Estimated by a model fitted to DFT

[ML-HSE06] diamond-cubic germanium, diffusion of interstitial hafnium, singly positive: migration barrier = 1.9 eV
[estimated HSE06] c-boron nitride, phosphorus dopant on a nitrogen site next to a sulfur dopant on a nitrogen site (P_N–S_N): E_b (positive = bound) for n-type limit, E_F = E_c = -0.3 eV